Surrogate-model predictions

ML-estimated r2SCAN+rVV10 predicts that cubic ZrB12(111)/α-Ti3SiC2(0001) has an interfacial work of separation of 8.2 J/m2. ML-estimated r2SCAN+rVV10 predicts that the Cu(001)/MoSi2(101) (molybdenum disilicide structure) interface (remark: this method has passed no lab check, and failed one on pairs that react) has an interfacial work of separation of 3.3 J/m2. ML-estimated r2SCAN+rVV10 gives cubic YPd3(111)/α-Pt2Si(112) an interfacial work of separation of 3.1 J/m2. ML-estimated r2SCAN+rVV10 predicts that orthorhombic Ti6Ge5(011)/hexagonal Nd(0001) has an interfacial work of separation of 2.4 J/m2. ML-estimated r2SCAN+rVV10 gives Ir(001) on MoN(10−10) (δ-MoN structure) (remark: this method has passed no lab check, and failed one on pairs that react) an interfacial work of separation of 3.8 J/m2. ML-estimated r2SCAN+rVV10 gives Fm-3m GeTe(100) on P63/mmc Li3As(10-11) an interfacial work of separation of 0.9 J/m2. ML-estimated r2SCAN+rVV10 gives rhombohedral Ni3S2(10-11)/L21 Co2MnAl(111) an interfacial work of separation of 3.1 J/m2. ML-estimated r2SCAN+rVV10 gives rhombohedral RbTbSe2(0001)/tetragonal AuI(001) an interfacial work of separation of 0.3 J/m2. ML-estimated r2SCAN+rVV10 predicts that η′-Cu6Sn5(100)/cubic Ta3Al2C(110) has an interfacial work of separation of 3 J/m2. ML-estimated r2SCAN+rVV10 predicts that Pbam Y4C5(010) on Im-3m Mo(100) has an interfacial work of separation of 4 J/m2. ML-estimated r2SCAN+rVV10 predicts that cubic CdS(110)/tetragonal CuGaSe2(101) has an interfacial work of separation of 0.5 J/m2. ML-estimated r2SCAN+rVV10 gives L12 CuAu3(100)/bcc Nb(110) an interfacial work of separation of 4.2 J/m2. ML-estimated r2SCAN+rVV10 gives cubic TiN(100)/cubic CoO(100) (remark: this method failed a lab check: work of separation) an interfacial work of separation of 3.2 J/m2. ML-estimated r2SCAN+rVV10 predicts that Im-3m Cr(110) on Cmcm MgTi2O5(001) (remark: this method failed a lab check: work of separation) has an interfacial work of separation of 2.6 J/m2. ML-estimated r2SCAN+rVV10 gives cubic K2PtCl6(111)/rhombohedral YOF(01-12) an interfacial work of separation of 0.5 J/m2. ML-estimated r2SCAN+rVV10 gives hexagonal MgB2(10-11)/orthorhombic Ru2Si(010) an interfacial work of separation of 3.6 J/m2. ML-estimated r2SCAN+rVV10 gives bcc Mo(100)/cubic TmMg(110) an interfacial work of separation of 3.5 J/m2. ML-estimated r2SCAN+rVV10 gives hexagonal K3Bi(10-10)/tetragonal CuInS2(101) an interfacial work of separation of 0.7 J/m2. ML-estimated r2SCAN+rVV10 gives orthorhombic Ru5Si3(010)/α-CdP2(010) (remark: this method failed a lab check: work of separation) an interfacial work of separation of 2 J/m2. ML-estimated r2SCAN+rVV10 predicts that cubic TmAu(110)/WC-type ZrTe(10-10) has an interfacial work of separation of 1.4 J/m2. ML-estimated r2SCAN+rVV10 predicts that Im-3m V(100) on P-3m1 SrMg2As2(0001) (remark: this method failed a lab check: work of separation) has an interfacial work of separation of 1.9 J/m2. ML-estimated r2SCAN+rVV10 predicts that fcc Co(110)/rhombohedral Ba3Nb2O8(0001) (remark: this method failed a lab check: work of separation) has an interfacial work of separation of 0.3 J/m2. ML-estimated r2SCAN+rVV10 gives cubic CoAl(110)/tetragonal CuGaSe2(110) (remark: this method failed a lab check: work of separation) an interfacial work of separation of 1.7 J/m2. ML-estimated r2SCAN+rVV10 predicts that rhombohedral Bi(0001)/rhombohedral La2GeI2(0001) (remark: this method failed a lab check: work of separation) has an interfacial work of separation of 0.3 J/m2.